Surrogate-model predictions

Within surrogate r²SCAN+rVV10, Pb(001) on YF3(010) (β-YF3 structure) (remark: this method failed a lab check: a work of adhesion's change between two substrates) is found to have an interfacial work of separation of 0.27 J/m2. Within surrogate r²SCAN+rVV10, tetragonal MoO2 (100)/SrCaGe (100) (remark: this method failed a lab check: work of separation) is found to have an interfacial work of separation of 1.64 J/m2. Within surrogate r²SCAN+rVV10, Mo3Si (110)/ScPt (110) is found to have an interfacial work of separation of 3.25 J/m2. Within surrogate r²SCAN+rVV10, CoGe2 (201)/Rb2Se (110) (remark: this method failed a lab check: work of separation) is found to have an interfacial work of separation of 0.61 J/m2. Within surrogate r²SCAN+rVV10, V (111)/Nb5Ge3 (211) is found to have an interfacial work of separation of 4.27 J/m2. W-terminated W2B (001) covered by Pb (111) was studied in surrogate r²SCAN+rVV10 (remark: this method has passed no lab check, and failed one on pairs that react), where its interfacial work of separation equals 2.57 J/m2. TiRu (110)/CuAl2 (110) was studied in surrogate r²SCAN+rVV10, where its interfacial work of separation equals 3.87 J/m2. Pd2Si (11-21)/Tm2O2S (01-11) was studied in surrogate r²SCAN+rVV10 (remark: this method failed a lab check: work of separation), where its interfacial work of separation equals 1.44 J/m2. Within surrogate r²SCAN+rVV10, LiGa (111)/NiSb (10-10) is found to have an interfacial work of separation of 1.41 J/m2. Within surrogate r²SCAN+rVV10, BaS (100)/CsHgF3 (100) is found to have an interfacial work of separation of 1.81 J/m2. ZrRh3 (110)/Sr2Ru3O10 (10-1) was studied in surrogate r²SCAN+rVV10, where its interfacial work of separation equals 4.37 J/m2. Fe2B (001)/In (110) was studied in surrogate r²SCAN+rVV10, where its interfacial work of separation equals 2.51 J/m2. Within surrogate r²SCAN+rVV10, Ti3Al (0001)/WN (10-10) is found to have an interfacial work of separation of 3.95 J/m2. Within surrogate r²SCAN+rVV10, Pn-3m SiC2N4(100) on Fm-3m CaS(100) is found to have an interfacial work of separation of 0.79 J/m2. Ba2ZrO4 (110)/SrBr2 (110) was studied in surrogate r²SCAN+rVV10, where its interfacial work of separation equals 0.76 J/m2. Within surrogate r²SCAN+rVV10, Fm-3m PaN(100) on Fm-3m Cu(110) is found to have an interfacial work of separation of 2.25 J/m2. Rb3AuO (110)/CaWO4 (001) was studied in surrogate r²SCAN+rVV10, where its interfacial work of separation equals 0.36 J/m2. Within surrogate r²SCAN+rVV10, I4/mcm Hf2Ge(112) on R-3m TlBiTe2(0001) (remark: this method failed a lab check: work of separation) is found to have an interfacial work of separation of 1.44 J/m2. Within surrogate r²SCAN+rVV10, AuSn4 (010)/Ta2Se (001) is found to have an interfacial work of separation of 0.48 J/m2. Within surrogate r²SCAN+rVV10, CdTe (110)/Ca3WO6 (10-1) is found to have an interfacial work of separation of 0.52 J/m2. Fm-3m Cu(111) on P-4m2 InGaP2(100) [zincblende (110)] was studied in surrogate r²SCAN+rVV10 (remark: this method failed a lab check: work of separation), where its interfacial work of separation equals 1.75 J/m2. Pt (100)/IrGe4 (10-11) was studied in surrogate r²SCAN+rVV10, where its interfacial work of separation equals 3.95 J/m2. Within surrogate r²SCAN+rVV10, V3B2 (110)/Ni3Ge (110) is found to have an interfacial work of separation of 5.48 J/m2. Within surrogate r²SCAN+rVV10, La2O2S (01-11)/MgSiN2 (100) is found to have an interfacial work of separation of 1.43 J/m2.